Estimated by a model fitted to DFT

rock-salt NbN(100) with a cubic ScPt3(100) overlayer
functional: ML-predicted r²SCAN+rVV10
work of interfacial separation: 3.1 J/m2

tetragonal SrO2(001) with a full-Heusler Co2FeAl(100) overlayer
functional: ML-predicted r²SCAN+rVV10
remark: this method failed a lab check: work of separation
work of interfacial separation: 3.3 J/m2

cubic FeNi3(110) with a cubic ThN(100) overlayer
functional: ML-predicted r²SCAN+rVV10
work of interfacial separation: 2.9 J/m2

cubic LaB6(111) with a cubic HoTe(100) overlayer
functional: ML-predicted r²SCAN+rVV10
work of interfacial separation: 1.1 J/m2

SiC(100) [F-43m] with an orthorhombic Hf3AlN(001) overlayer
functional: ML-predicted r²SCAN+rVV10
remark: this method failed a lab check: work of separation
work of interfacial separation: 5 J/m2

cubic PbTe(111) with a trigonal SrMg2As2(0001) overlayer
functional: ML-predicted r²SCAN+rVV10
work of interfacial separation: 0.8 J/m2

Ca(111) in contact with orthorhombic perovskite-structured NaTaO3(120)
functional: ML-predicted r²SCAN+rVV10
remark: this method failed a lab check: a work of adhesion's change between two substrates
work of separation (WoS): 1.4 J/m2

Cu3Au(111) in contact with GeO2(100) (rutile type)
functional: ML-predicted r²SCAN+rVV10
remark: this method failed a lab check: a work of adhesion's change between two substrates
work of separation (WoS): 0.7 J/m2

orthorhombic Y4C5(100) with an orthorhombic Ir2Si(100) overlayer
functional: ML-predicted r²SCAN+rVV10
work of interfacial separation: 3 J/m2

rhombohedral BaNiF6(11-20) with a monoclinic Y2SiO5(10-1) overlayer
functional: ML-predicted r²SCAN+rVV10
work of interfacial separation: 1 J/m2

P63/mmc Tm(0001) on Pm-3m NdZn(100)
functional: ML-predicted r²SCAN+rVV10
work of interfacial separation: 2.5 J/m2

P6/mmm LaGa2(0001) on P42/mnm MoO2(100)
functional: ML-predicted r²SCAN+rVV10
work of interfacial separation: 2.8 J/m2

cubic RbCl(100) with a cubic Li2AgSb(100) overlayer
functional: ML-predicted r²SCAN+rVV10
work of interfacial separation: 0.5 J/m2

M-LiTa3O8(010) with a trigonal Ti6O(10-10) overlayer
functional: ML-predicted r²SCAN+rVV10
remark: this method failed a lab check: work of separation
work of interfacial separation: 3.1 J/m2

cubic ScPt3(100) with a hexagonal Ti2AlC(0001) overlayer
functional: ML-predicted r²SCAN+rVV10
work of interfacial separation: 5.5 J/m2

Pm-3m Ni3Ge(111) on Im-3m Cs(110)
functional: ML-predicted r²SCAN+rVV10
work of interfacial separation: 1.1 J/m2

cubic NaCl(100) with a cubic TaIr3(111) overlayer
functional: ML-predicted r²SCAN+rVV10
remark: this method failed a lab check: work of separation
work of interfacial separation: 0.4 J/m2

Ni(111) in contact with Nb-ended aluminium diboride-structured NbB2(0001)
functional: ML-predicted r²SCAN+rVV10
remark: this method has passed no lab check, and failed one on pairs that react
work of separation (WoS): 5.3 J/m2

P63/mmc WB2(0001) on Pnna GeAsSe(001)
functional: ML-predicted r²SCAN+rVV10
remark: this method failed a lab check: work of separation
work of interfacial separation: 2.2 J/m2

ferroelectric orthorhombic HfO2(100) with a trigonal Li2CeP2(0001) overlayer
functional: ML-predicted r²SCAN+rVV10
work of interfacial separation: 1 J/m2

tetragonal CuGaSe2(101) with an orthorhombic KAuO2(010) overlayer
functional: ML-predicted r²SCAN+rVV10
work of interfacial separation: 0.4 J/m2

Fm-3m TbN(100) on Pn-3m Ag2O(110)
functional: ML-predicted r²SCAN+rVV10
work of interfacial separation: 2.2 J/m2

tetragonal NbP(001) with a tetragonal HfH2(112) overlayer
functional: ML-predicted r²SCAN+rVV10
work of interfacial separation: 3.7 J/m2

cubic ZnSe(110) with a tetragonal Cr5B3(101) overlayer
functional: ML-predicted r²SCAN+rVV10
remark: this method failed a lab check: work of separation
work of interfacial separation: 2.1 J/m2